Machine-learning estimates for known or invented materials

Nb(110) on Sn-ended SrSnO3(010) (orthorhombic perovskite structure) by ML-r2SCAN+rVV10 with HSE06 band edges -> barrier height ΦBn 0.13 eV
Sr-terminated SrHfO3 (010) (orthorhombic perovskite structure) covered by TiN (001) by ML-r2SCAN+rVV10 with HSE06 band edges -> barrier height ΦBn 1.14 eV
Ag(001) on LiF(110) (rock salt structure) by ML-r2SCAN+rVV10 with HSE06 band edges -> barrier height ΦBn 5.96 eV
CeO2 (110) (fluorite structure) covered by Fe (110) by ML-r2SCAN+rVV10 with HSE06 band edges -> barrier height ΦBn 0.66 eV
Al3Sc(111) on Nb2O5(100) (B-type pentoxide structure) by ML-r2SCAN+rVV10 with HSE06 band edges -> barrier height ΦBn 0.32 eV
LaGaO3 (120) (orthorhombic perovskite structure) covered by Ir (001) by ML-r2SCAN+rVV10 with HSE06 band edges -> barrier height ΦBn 2.82 eV
Al(001) on Nb2O5(111) (B-type pentoxide structure) by ML-r2SCAN+rVV10 with HSE06 band edges -> barrier height ΦBn 0.31 eV
LaOCl (001) (matlockite structure) covered by Re (0001) by ML-r2SCAN+rVV10 with HSE06 band edges -> barrier height ΦBn 1.70 eV
NaCl (001) (rock salt structure) covered by Bi (0001) by ML-r2SCAN+rVV10 with HSE06 band edges -> barrier height ΦBn 3.16 eV
CaMoO4 (001) (scheelite structure) covered by CuZn (110) by ML-r2SCAN+rVV10 with HSE06 band edges -> barrier height ΦBn 0.60 eV
Hf-terminated SrHfO3 (101) (orthorhombic perovskite structure) covered by W (110) by ML-r2SCAN+rVV10 with HSE06 band edges -> barrier height ΦBn 2.19 eV
BaSO4 (001) (baryte structure) covered by Cu (111) by ML-r2SCAN+rVV10 with HSE06 band edges -> barrier height ΦBn 4.18 eV
Ta3N5 (110) (pseudobrookite structure) covered by Cu (001) by ML-r2SCAN+rVV10 with HSE06 band edges -> barrier height ΦBn 0.36 eV
In2O3 (0001) (corundum structure) covered by Al (111) by ML-r2SCAN+rVV10 with HSE06 band edges -> barrier height ΦBn -0.74 eV
YAlO3 (010) (orthorhombic perovskite structure) covered by In (101) by ML-r2SCAN+rVV10 with HSE06 band edges -> barrier height ΦBn 3.52 eV
Os(0001) on KCl(110) (rock salt structure) by ML-r2SCAN+rVV10 with HSE06 band edges -> barrier height ΦBn 2.87 eV
Sr-terminated SrHfO3 (101) (orthorhombic perovskite structure) covered by W (110) by ML-r2SCAN+rVV10 with HSE06 band edges -> barrier height ΦBn 1.63 eV
Y2O3 (110) (bixbyite structure) covered by CuZn (110) by ML-r2SCAN+rVV10 with HSE06 band edges -> barrier height ΦBn 2.37 eV
ZrO2 (100) (polar orthorhombic hafnia structure) covered by Cu (001) by ML-r2SCAN+rVV10 with HSE06 band edges -> barrier height ΦBn 1.33 eV
CuAu(101) on Ca-ended CaZrO3(010) (orthorhombic perovskite structure) by ML-r2SCAN+rVV10 with HSE06 band edges -> barrier height ΦBn 2.45 eV
Zr-terminated CaZrO3 (010) (orthorhombic perovskite structure) covered by Ni (111) by ML-r2SCAN+rVV10 with HSE06 band edges -> barrier height ΦBn 2.45 eV
Cu(001) on MgSiN2(100) (β-NaFeO2 structure) by ML-r2SCAN+rVV10 with HSE06 band edges -> barrier height ΦBn 3.26 eV
AlF3 (10−10) (rhombohedral trifluoride structure) covered by NiAl (110) by ML-r2SCAN+rVV10 with HSE06 band edges -> barrier height ΦBn 2.52 eV
YTaO4 (010) (M′-fergusonite structure) covered by Cd (0001) by ML-r2SCAN+rVV10 with HSE06 band edges -> barrier height ΦBn 0.96 eV
Al(111) on B2O3(01−11) (trigonal boria structure) by ML-r2SCAN+rVV10 with HSE06 band edges -> barrier height ΦBn 2.75 eV
LaScO3 (010) (orthorhombic perovskite structure) covered by Ce (001) by ML-r2SCAN+rVV10 with HSE06 band edges -> barrier height ΦBn 1.71 eV
KMgF3 (110) (cubic perovskite structure) covered by Pt3Sn (111) by ML-r2SCAN+rVV10 with HSE06 band edges -> barrier height ΦBn 3.93 eV
AlN (11−20) (wurtzite structure) covered by Cu3Au (111) by ML-r2SCAN+rVV10 with HSE06 band edges -> barrier height ΦBn 3.10 eV
Sn(100) on ZrO2-ended BaZrO3(001) (cubic perovskite structure) by ML-r2SCAN+rVV10 with HSE06 band edges -> barrier height ΦBn 1.46 eV
Ta2O5 (100) (B-type pentoxide structure) covered by K (110) by ML-r2SCAN+rVV10 with HSE06 band edges -> barrier height ΦBn 0.21 eV
NaTaO3 (120) (orthorhombic perovskite structure) covered by TiN (001) by ML-r2SCAN+rVV10 with HSE06 band edges -> barrier height ΦBn -0.27 eV
AlF3 (01−12) (rhombohedral trifluoride structure) covered by Sr (111) by ML-r2SCAN+rVV10 with HSE06 band edges -> barrier height ΦBn 1.99 eV